Estimated by a model fitted to DFT

Sm(0001) (P6_3/mmc)/TiGa3(001) (I4/mmm) stack; ML-estimated r2SCAN+rVV10; work per unit area to separate the interface into two free surfaces 2.83 J/m²
Mo2N(101) (I4_1/amd)/ZrPtGe(001) (Pnma) stack; ML-estimated r2SCAN+rVV10; work per unit area to separate the interface into two free surfaces 4.08 J/m²
YGe3(010) (Cmcm)/Ru5Si3(110) (Pbam) stack; ML-estimated r2SCAN+rVV10; work per unit area to separate the interface into two free surfaces 4.07 J/m²
MnPd(110) (P4/mmm)/Bi2SiO5(110) (Cmc2_1) stack; ML-estimated r2SCAN+rVV10 (remark: this method failed a lab check: work of separation); work per unit area to separate the interface into two free surfaces 1.44 J/m²
Pm-3m TmIn3(110) on Im-3m Mo(110); ML-estimated r2SCAN+rVV10; work per unit area to separate the interface into two free surfaces 3.11 J/m²
PdCoO2(01-15) (R-3m)/PtTe2(0001) (P-3m1) stack; ML-estimated r2SCAN+rVV10; work per unit area to separate the interface into two free surfaces 1.62 J/m²
Ta2Ni(110) (I4/mcm)/LaS(100) (Fm-3m) stack; ML-estimated r2SCAN+rVV10; work per unit area to separate the interface into two free surfaces 2.74 J/m²
Cmc21 BaMgF4(010) on Fd-3m Y2Ti2O7(110); ML-estimated r2SCAN+rVV10; work per unit area to separate the interface into two free surfaces 0.74 J/m²
Sr(0001) (P6_3/mmc)/Os(0001) (P6_3/mmc) stack; ML-estimated r2SCAN+rVV10; work per unit area to separate the interface into two free surfaces 2.6 J/m²
Ni2Si(001) (Pnma)/CaO(100) (Fm-3m) stack; ML-estimated r2SCAN+rVV10 (remark: this method failed a lab check: work of separation); work per unit area to separate the interface into two free surfaces 1.04 J/m²
Fm-3m LaSb(100) on Fm-3m Li2O(111); ML-estimated r2SCAN+rVV10 (remark: this method failed a lab check: work of separation); work per unit area to separate the interface into two free surfaces 0.35 J/m²
Pm-3m ScPt3(110) on R-3c Zr3O(11-23); ML-estimated r2SCAN+rVV10; work per unit area to separate the interface into two free surfaces 4.83 J/m²
P21/m Pt6Si5(001) on Fm-3m PbS(110); ML-estimated r2SCAN+rVV10 (remark: this method failed a lab check: work of separation); work per unit area to separate the interface into two free surfaces 1.25 J/m²
VN(100) (Fm-3m)/CaMg2Bi2(0001) (P-3m1) stack; ML-estimated r2SCAN+rVV10 (remark: this method failed a lab check: work of separation); work per unit area to separate the interface into two free surfaces 0.86 J/m²
Pm-3m VTc(110) on Pm-3m TlCl(100); ML-estimated r2SCAN+rVV10 (remark: this method failed a lab check: work of separation); work per unit area to separate the interface into two free surfaces 0.6 J/m²
AuZn(100) (Pm-3m)/ZnSe(110) (F-43m) stack; ML-estimated r2SCAN+rVV10 (remark: this method failed a lab check: work of separation); work per unit area to separate the interface into two free surfaces 0.98 J/m²
HfH2(101) (I4/mmm)/RuAl2(101) (Fddd) stack; ML-estimated r2SCAN+rVV10 (remark: this method failed a lab check: work of separation); work per unit area to separate the interface into two free surfaces 2.62 J/m²
TiSe2(0001) (P-3m1)/IrGe(001) (Pnma) stack; ML-estimated r2SCAN+rVV10; work per unit area to separate the interface into two free surfaces 0.78 J/m²
Fm-3m GdSb(100) on P212121 BaSiO3(001); ML-estimated r2SCAN+rVV10 (remark: this method failed a lab check: work of separation); work per unit area to separate the interface into two free surfaces 1.02 J/m²
C(0001) (P6_3/mmc)/MnTe(10-12) (P6_3/mmc) stack; ML-estimated r2SCAN+rVV10 (remark: this method failed a lab check: work of separation); work per unit area to separate the interface into two free surfaces 0.29 J/m²
PrCd(110) (Pm-3m)/ZrTe(11-20) (P-6m2) stack; ML-estimated r2SCAN+rVV10; work per unit area to separate the interface into two free surfaces 1.59 J/m²
Pm-3m RuAl(110) on Fm-3m Al(100); ML-estimated r2SCAN+rVV10; work per unit area to separate the interface into two free surfaces 4.05 J/m²
R-3c Al2O3(11-23) on Pna21 CdP2(100); ML-estimated r2SCAN+rVV10; work per unit area to separate the interface into two free surfaces 0.8 J/m²
Bi(01-15) (R-3m)/MgAl2Se4(0001) (R-3m) stack; ML-estimated r2SCAN+rVV10 (remark: this method failed a lab check: work of separation); work per unit area to separate the interface into two free surfaces 0.19 J/m²